Calculated results with some random noise added

Within approximate HSE06, Lu on the Hf site in HfO2 (Pca21) (remark: the host may rearrange around Lu_Hf(+1)) is found to have a transition level below conduction band (+1/0) of 5.83 eV.